Pa15MgBi8I8 (space group Pc), neutral I vacancy, I-rich | ML-r2SCAN+rVV10 | formation energy E$_{f}$: 2.99 eV
Hf–Te–O glass (28.7 at.% Hf, 4.7 at.% Te and 66.7 at.% O) | ML-r2SCAN (remark: a learned potential made the glass) | static dielectric constant: 18.7
Ba$_{5}$Sr$_{5}$Ca$_{4}$ (space group C2/m) | ML-r2SCAN | modulus of elasticity in shear: 6.1 GPa
Ti$_{16}$GeH$_{8}$Pb (space group Pban) | ML-r2SCAN | bulk elastic modulus: 126 GPa
NbSe$_{2}$(0001) with a Ta$_{2}$C(0001) overlayer | ML-r2SCAN+rVV10 (remark: this method failed a lab check) | work of interfacial separation: 2.82 J/m2
Rb2Hg3Si2S8 (space group P-1) | ML-r2SCAN+rVV10 (remark: without LO-TO splitting) | ω$_{max}$(Γ): 576 cm^-1
V$_{2}$FeC(011) surface (space group Ama2) | ML-r2SCAN | surface formation energy: 2.65 J/m2
TaNi2Ga on InAs(110) | ML-r2SCAN | interface energy E$_{int}$: 0.84 J/m2
Sc$_{5}$Sn$_{3}$/Si(110) Schottky contact | ML-r2SCAN with HSE06 band edges (remark: this method failed a lab check) | Schottky barrier to the conduction band: 0.27 eV
P$_{0.9}$Nb$_{0.1}$O$_{2.5}$ on a Si substrate | ML-r2SCAN with hybrid band edges (remark: a learned potential made the glass; this method failed a lab check) | ΔE$_{c}$ (P$_{0.9}$Nb$_{0.1}$O$_{2.5}$ relative to Si): 2.69 eV
AuAl$_{2}$/β-Ga$_{2}$O$_{3}$(100) Schottky contact | ML-r2SCAN with HSE06 band edges (remark: this method failed a lab check) | Schottky barrier to the conduction band: 0.08 eV
InBiS (space group Pnma) | ML-r2SCAN and r2SCAN+rVV10 | static dielectric constant κ: 16.7
Ca$_{2}$TeSe (space group R$\bar{3}$m), neutral missing Se atom ($\mathrm{v_{Se}}$), Se-rich | ML-r2SCAN+rVV10 | formation energy E$_{f}$: 5.25 eV
Hf–Si–Ta–O glass (19.3 at.% Hf, 10.2 at.% Si, 3.3 at.% Ta and 67.2 at.% O) | ML-r2SCAN+rVV10 (remark: a learned potential made the glass) | per-atom formation energy: -3.38 eV atom⁻¹
monolayer ZrSe3 on Zn(10-10) | ML-r2SCAN+rVV10 | unrelaxed work of separation W$_{sep}$: 0.66 J/m2
SrLaAlTiO6 (space group P4mm) | ML-r2SCAN | bulk elastic modulus: 195 GPa
O$_{28}$H$_{26}$Cl$_{6}$N$_{4}$Pt (space group P$\bar{1}$) | ML-r2SCAN+rVV10 | m$_{e}$*: 17.8 m_0
P$_{2}$Te$_{2}$Se (space group R$\bar{3}$m), missing Te atom ($\mathrm{v_{Te}}$), in the growth that favours it most | ML-r2SCAN+rVV10 with HSE06 band edges (remark: further charges may be stable) | formation energy ΔE$_{f}$ with the Fermi level at the center of the bandgap: 0.97 eV
monolayer antimonene in contact with Tl(0001) | ML-r2SCAN+rVV10 with HSE06 band edges (remark: this method failed a lab check) | Schottky barrier to the conduction band: 0.55 eV
6H-Ba$_{3}$NiRu$_{2}$O$_{9}$, Ni–Ru antisite pair, charge: 0 | ML-r2SCAN+U | swap energy ΔE$_{swap}$ for two nearby atoms: 1.76 eV
In$_{2}$SiO$_{5}$ (space group C2/m), B substitutional on Si ($\mathrm{B_{Si}}$) | an ML model of the study of a defect (r2SCAN, against HSE06's band edges, with one trapped carrier's self-interaction removed) (remark: further charges may be stable) | E$_{f}$(defect) at E$_{F}$ = (E$_{V}$ + E$_{C}$)/2 for the most favorable chemical potentials: 1.40 eV
TiNiGe$_{2}$(103) surface (space group P4/nmm) | ML-r2SCAN | work function Φ: 4.52 eV
amorphous Ge41Ni29Ba21Ta9 oxide | ML-r2SCAN with HSE06's shift (remark: a learned potential made the glass; this method failed a lab check) | predicted Tauc optical gap: 4.59 eV
ZnIn2Se2S2 (space group P-42m), (100) surface, from the bulk band edges | ML-r2SCAN+rVV10 | ionization potential: 6.49 eV
InSiP(001) surface (space group C2), from the bulk band edges | ML-HSE06 | ionization potential: 4.62 eV
Zn$_{0.9375}$Mg$_{0.0625}$S$_{0.9375}$Te$_{0.0625}$/GaAs$_{0.9375}$P$_{0.0625}$ heterostructure (substrate: GaAs(001)) | ML-HSE06 + SOC (remark: this method failed a lab check) | valence band step from GaAs$_{0.9375}$P$_{0.0625}$ to Zn$_{0.9375}$Mg$_{0.0625}$S$_{0.9375}$Te$_{0.0625}$: -1.06 eV
Ge(110) with a LaCu$_{2}$(10$\bar{1}$0) overlayer | ML-r2SCAN+rVV10 (remark: this method failed a lab check) | work of interfacial separation: 2.68 J/m2
Sc2VTaRu4 (space group R-3m), (01-18) surface | ML-r2SCAN | work function Φ: 4.27 eV
amorphous SiO$_{2}$/HfO$_{2}$ with a dipole layer of Te oxide (10.9×10¹⁴ cations/cm²) | ML-r2SCAN (remark: a learned potential made the glass; this method failed a lab check; the HfO2 is largely crystalline) | ΔV$_{th}$: -0.913 V
CrSbTe (space group P2$_{1}$3), at 300 K | ML-r2SCAN | lattice thermal conductivity κ$_{l}$ in the absence of isotopic disorder: 13.9 W/m·K
trigonal SiO$_{2}$(01$\bar{1}$1) with a RbDyO$_{2}$(10$\bar{1}$4) overlayer | ML-r2SCAN+rVV10 (remark: this method failed a lab check) | work of interfacial separation: 1.63 J/m2
CsLa$_{3}$Ni$_{3}$Hg$_{3}$Rh$_{8}$ (space group Imm2) | ML-r2SCAN+rVV10 | modulus of elasticity in shear: 34.0 GPa